All values below are estimates from a machine-learned model of what the named method would give, not calculations or measurements. Some random noise has been added.

The binding energy (positive if they attract) (between neutral defects) obtained with estimated HSE for the C-vacancy pair (C_i–V_O) in rhombohedral lanthanum aluminate is 6.30 eV.
Density functional theory with estimated HSE puts the binding energy (positive if they attract) (between neutral defects) for the Au(i)–Ta(i) center in theta-aluminium oxide at 2.11 eV.
The entry for the Ca(W)–Pd(i) complex in 2H-WSe2 (P63/mmc, No. 194) records the estimated HSE association energy for neutral pair from neutral constituents (> 0 is attractive) as about 1.6 eV.
In the case of an indium atom occupying a zirconium lattice site paired with an interstitial palladium atom in HZO (HfZrO4) (Pc, alloy in an ordered configuration), the Eb for neutral defects (positive means attraction) from estimated HSE is 4.73 eV.
Checked the estimated HSE binding energy (positive if they attract) (between neutral defects) for Ag on Sn's site next to interstitial Co in rutile SnO2 (P42/mnm) and got 3.38 eV.
The defect-pair binding energy for the nearest-neighbour pair of As substituting for Se and a single Mn atom replacing W in single-layer WSe$_2$ (remark: all defects neutral), according to estimated HSE, is 1.1 eV.
Density functional theory with estimated HSE puts the binding energy E_b for neutral defects (positive means attraction) for an Y atom occupying a Sn lattice site adjacent to the Co interstitial in tetragonal tin monoxide at 0.3 eV.
With the estimated HSE functional, the association energy for neutral defects (positive if bound) for the sodium interstitial neighboring an indium substitutional (Na_i–In_C) in cubic diamond (carbon) works out to 4.3 eV.
In the case of vanadium on Al's site next to interstitial Sc in rhombohedral LaAlO3 (R-3c), the association energy (positive if bound) for neutral pair from neutral constituents from estimated HSE is 1.26 eV.
Result for the Nb_Zn-Fe_Zn associate in zinc telluride (ZnTe) (F-43m), estimated HSE level, E_b for neutral pair from neutral constituents (positive if bound): about 1.0 eV.
As for a defect pair of an arsenic dopant on a nitrogen site and an iron dopant on a boron site (As_N–Fe_B) in h-boron nitride (No. 194), the Eb (energy released on pairing) for neutral pair from neutral constituents with estimated HSE comes out at 2.0 eV.
Based on estimated HSE, the binding energy (neutral pair from neutral constituents, > 0 is attractive) for a nearest-neighbor Ca_Al–Co_i pair in rhombohedral perovskite lanthanum aluminum oxide is estimated at 4.21 eV.
For the sodium–chlorine complex (Na_B–Cl_i) in h-boron nitride, the binding energy for neutral defects (isolated defects minus complex) at the estimated HSE level of theory is 2.02 eV.
The estimated HSE binding energy E<sub>b</sub> (neutral pair from neutral constituents, energy cost of separating the pair) for H on the O site neighboring Na in an interstitial position in cassiterite (SnO<sub>2</sub>) is 1.3 eV.
Checked the estimated HSE binding energy (neutral pair from neutral constituents, energy released on pairing) for the carbon–arsenic complex (C$_{\mathrm{i}}$–As$_{\mathrm{Hf}}$) in ordered Hf$_{0.5}$Zr$_{0.5}$O$_2$ (Pc, an ordered alloy) and got 3.94 eV.
